Q: What does ML-r²SCAN give for a ZrPt3 contact to InP(100)?
A: The interfacial energy σ is 0.81 J m⁻².

Task: estimate the ML-r²SCAN result for CaTi2Mg (P4/mmm).
Answer: plasma frequency 2.46 eV

Task: estimate the ML-r2SCAN+rVV10 result for a-Al2O3–SiO2–ZnO–Nb2O5 (39.3 mol% Al2O3, 45.7 mol% SiO2, 11.4 mol% ZnO, 3.6 mol% Nb2O5) (remark: a learned potential made the glass).
Answer: Young modulus 106 GPa

Q: What does ML-r2SCAN+rVV10 give for P-1 CaGe2O5(100) on F-43m SiGe(110) (remark: this method failed a lab check)?
A: The work of separation per unit area is 1.70 J m⁻².